Neural-network predictions:

monoclinic Pm2SnO5 (P2_1/c, #14) | ML-r²SCAN | density ρ 7.12 g cm⁻³
triclinic Y2ZrAgSnTeRh3 (P1, #1) | ML-r²SCAN | E_form (SOC) -0.87 eV/atom
rhombohedral Ba2RhAu3Zn4 (R-3m, #166) | ML-r²SCAN | reflectance (λ = 633 nm) 58.6 %
(0 0 1)-oriented tetragonal LaOF surface (P4/nmm, #129), from the bulk band edges | ML-HSE | electron affinity 1.25 eV
monoclinic Sn3Ge2 (C2, #5) | ML-r²SCAN | net magnetization 0.000 Bohr magnetons per atom
tetragonal Sr2Cu4BiGa3 (P-4m2, #115) | ML-r²SCAN | interband contribution to ε_2 at 0.5 eV 72
BaSnGe3 (I4mm) | ML-r²SCAN | stiffness matrix element C33 90 GPa
tetragonal Sr5Ni2O8 (I4/mmm, #139) | ML-HSE | birefringence 0.247